Estimates, from a fitted model

# ML-estimated ion-clamped dielectric constant; ML-estimated volume per atom [Å³ per atom]; ML-estimated bandgap [eV]; ML-estimated bulk modulus B [GPa]; ML-estimated thermal conductivity [W/(cm K)]
LiS = 4.20 16.98 2.21 31.8 0.0245
Sc2W2S2O13 = 3.28 15.03 4.19 33.8 0.0300
CsI0.5Cl0.5 = 2.86 41.4 6.64 15.0 0.0079
ZrI4 = 5.1 41.2 2.38 11.1 0.0075
CuW₂O₆ = 6.9 11.69 1.58 140 0.0362
LuS3Tb = 6.6 22.1 2.25 80 0.0140
Fe₀.₈Cu₀.₂Ga₂S₄ = 6.3 20.1 1.61 51 0.0343
NaSrAuBr₂Cl₄ = 3.50 28.2 2.43 20.6 0.0053